Estimates, from a fitted model

Each compound, then its ML-estimated electrical resistivity ρ [μΩ·cm]
Cu₂₃C₆ | 25.9
VN₀.₈₅C₀.₁₅ | 91
Pt0.4Pd1.6Au | 10.4
hexagonal V₂Sb (P6₃/mmc) | 141
Ga₄Pt₃ | 26.2
HoCoIn | 89
YSnCu₄ | 30.1
DyAl₄Cu | 21.7
In₈Rh₂S | 138
RhNbTe₄ | 79
Ba2PbO2 | 142
hexagonal La₂TlC (P6₃/mmc) | 150
W₂Al₂Si | 84
Al3Cu | 8.9
hexagonal Ce₁₆Pt₁₀Au₃ (P-62m) | 190
Ga₃Rh₃Ir₄ | 71
VTa3Se6 (P6322) | 279
Re₀.₂₆Rh₀.₇₄ | 12.5
Ta₀.₉₅Nb₀.₀₅O | 110
YIn₅ | 24.6
orthorhombic Cr₃InS (Pnma) | 189
FeAs₀.₂₅Sb₀.₇₅ | 342
LiEu(FeAs)₄ | 296
orthorhombic Ce₁₁Ga₉Pd₄ (Cmmm) | 148